## Rb2SnBrCl5 (#107)
ML-r2SCAN+rVV10 results
estimated electronic band gap: 2.51 eV

## Ag2Y15Gd15O48 (P1)
ML-r2SCANh results
estimated electronic band gap: 1.81 eV

## V2FeTi9 (#123)
ML-r2SCAN results
estimated electronic band gap: 0.00 eV

## Ti2AsSe6 (C2/m)
ML-r2SCAN+rVV10 results
estimated electronic band gap: 0.00 eV

## Ti2Ni2Pt (P4/mbm)
ML-r2SCAN results
estimated electronic band gap: 0.00 eV

## LaBi3O6 (R-3)
ML-r2SCAN results
estimated electronic band gap: 2.84 eV

## CuMg31Sc7TaN32 (#1)
ML-r2SCANh results
estimated electronic band gap: 1.14 eV

## Sr5Mg4Ag (#123)
ML-r2SCAN results
estimated electronic band gap: 0.00 eV

## Ba3PdAg2 (Pnma)
ML-r2SCAN results
estimated electronic band gap: 0.00 eV

## BaNi5Ga3 (P4/mmm)
ML-r2SCAN results
estimated electronic band gap: 0.00 eV

## NaTiO(AsO4) (#15)
ML-r2SCAN results
estimated electronic band gap: 3.26 eV

## Hf2NiGe2 (#12)
ML-r2SCAN results
estimated electronic band gap: 0.00 eV